Properties predicted by machine learning for real and hypothetical materials (not simulated directly):

[ML-r²SCAN with HSE06 band edges] spinel Sc2MgS4, Hf(Mg) defect, in the growth regime where the defect forms most readily (remark: further charges may be stable): formation energy with Fermi level in mid gap = -0.43 eV
[ML-r²SCAN with HSE06 band edges] Cu2InGaO4 (P-3m1), F on O's site, in the growth that favours it most (remark: further charges may be stable): formation energy with Fermi level in mid gap = 1.20 eV